Surrogate-model predictions

Calculations on ZrIr3(100) on top of Sb2Se3(100) with estimated r2SCAN+rVV10 (remark: this method failed a lab check: work of separation) yield a work per unit area to separate the interface into two free surfaces of 3.1 J m⁻². With estimated r2SCAN+rVV10, we obtain for Mg(10-10) on top of ThIr5(10-10) a work per unit area to separate the interface into two free surfaces of 3.6 J m⁻². With estimated r2SCAN+rVV10, we obtain for Ba3SnO(110) on top of Pt(100) a work per unit area to separate the interface into two free surfaces of 2 J m⁻². Calculations on Hf(10-10) on top of Rh(100) with estimated r2SCAN+rVV10 yield a work per unit area to separate the interface into two free surfaces of 6.1 J m⁻². Calculations on LaZn5(10-10) on top of YP(100) with estimated r2SCAN+rVV10 yield a work per unit area to separate the interface into two free surfaces of 1.5 J m⁻². Calculations on MoSe2(0001) on top of BaSi2O5(100) with estimated r2SCAN+rVV10 yield a work per unit area to separate the interface into two free surfaces of 0.2 J m⁻². Calculations on Bi2Te2Se(0001) on top of HfSe2(0001) with estimated r2SCAN+rVV10 yield a work per unit area to separate the interface into two free surfaces of 0.2 J m⁻². With estimated r2SCAN+rVV10, we obtain for BaPd(010) on top of Ti5Al2C3(0001) a work per unit area to separate the interface into two free surfaces of 1.9 J m⁻². Calculations on TiIr3(100) on top of Li(110) with estimated r2SCAN+rVV10 yield a work per unit area to separate the interface into two free surfaces of 3.3 J m⁻². With estimated r2SCAN+rVV10, we obtain for SrMg2Bi2(0001) on top of MgPSe3(0001) a work per unit area to separate the interface into two free surfaces of 0.3 J m⁻². With estimated r2SCAN+rVV10, we obtain for W2B(101) on top of ZnCl2(010) (remark: this method failed a lab check: work of separation) a work per unit area to separate the interface into two free surfaces of 1.6 J m⁻². With estimated r2SCAN+rVV10, we obtain for V3Sn(100) on top of MgTe2(100) (remark: this method failed a lab check: work of separation) a work per unit area to separate the interface into two free surfaces of 2.2 J m⁻².